Estimates, from a fitted model

For each compound: ML-estimated highest phonon frequency ω_max [cm⁻¹]; ML-estimated average volume per atom [Å³]; ML-estimated energy of formation [eV/atom]; ML-estimated Debye temperature Θ_D [K]
Mg0.63Ca0.37F2 517 12.32 -4.01 520
CoH₆Mg₀.₄Ni₁.₆ 1858 6.42 -0.04 530
ScCoO₃ 690 9.44 -2.59 620
RhO (No. 166) 466 10.89 -0.69 390
NiB₂ 860 7.75 -0.15 740
Gd₂MnCo₀.₉₅Rh₀.₀₅O₆ 633 11.24 -2.79 410
PdBr₁.₉₂F₀.₀₈ 311 27.1 -0.48 130
La₂Ir₂O₇ 647 12.71 -2.30 390
Rb₂CdSnTe₄ 190 35.9 -0.73 130
RbOs₃ 267 21.2 0.34 200
CsCuF3 518 16.98 -2.37 230
Mn3Sn2Se6 235 23.7 -0.63 190
CoNbS₃ 424 17.25 -0.91 320
Ti₁.₈Ho₀.₂O₃ 709 10.77 -3.26 610
SrTeS2 328 25.7 -1.20 220
ZnPdO₂ 621 11.50 -1.16 380
Li₂BrF₇ 662 12.61 -1.83 290
HgCo₂Se₄ (No. 227) 279 19.60 -0.35 220
BiKMoO₅ (No. 14) 928 16.66 -1.89 240
NaMnAsO₄·H₂O 2020 11.09 -1.66 410
Cu₂MgSO₆ 1286 11.51 -1.65 420
Rb₂MnH₉ 1960 13.87 -0.11 250
Ge₂Ir 228 16.71 -0.29 250
RbSmF₄ 398 16.92 -3.96 280
Er₂CuS₄ 348 21.4 -1.79 260
Ba₃Sb 103 44.6 -0.75 130
Yb2Zr2O7 748 12.62 -3.76 510
As(BO₂)₃ 1523 11.32 -2.27 410
NaSi2Au 465 20.1 -0.15 280
Al2SiPbSe6 537 25.4 -0.79 200
Ho₁.₀₁Ca₂.₉₉Bi₃ 197 31.3 -1.02 200
Cs₅GeAs₂.₂₅P₀.₇₅ 338 38.8 -0.54 120